Surrogate-model predictions for materials that may not exist:

Q: What does ML-r2SCAN give for rhombohedral Sc3Ge2 [R3m]?
A: The estimated energy gap is 0.00 eV.

Q: What does ML-r²SCAN with hybrid band edges give for a 4H-SiC channel with an a-LuPO4 dielectric (remark: a learned potential made the glass; this method failed a lab check)?
A: The conduction band offset (LuPO4 relative to 4H-SiC) is 2.71 eV.